# Approximate values from a learned model (not first-principles results)

Task: estimate the ML-HSE06 + spin-orbit coupling result for CdS/Si on Ge(001) (remark: this method failed a lab check).
Answer: Ev(CdS) - Ev(Si) -1.25 eV

Q: What does ML-HSE06 + spin-orbit coupling give for Si/In0.3125Al0.6875P on In0.125Ga0.875As(001) (remark: this method failed a lab check)?
A: The Ev(Si) - Ev(In0.3125Al0.6875P) is 0.60 eV.

Q: What does ML-HSE06 + spin-orbit coupling give for the In0.125Al0.1875Ga0.6875As/In0.25Ga0.75As0.4375P0.5625 interface, strained to GaAs (001) (remark: this method failed a lab check)?
A: The Ev(In0.125Al0.1875Ga0.6875As) - Ev(In0.25Ga0.75As0.4375P0.5625) is 0.17 eV.

Q: What does ML-HSE06 + spin-orbit coupling give for the In0.625Al0.0625Ga0.3125P/In0.125Al0.875As0.125P0.875 interface, strained to AlAs0.125Sb0.875 (001) (remark: this method failed a lab check)?
A: The Ev(In0.625Al0.0625Ga0.3125P) - Ev(In0.125Al0.875As0.125P0.875) is 0.15 eV.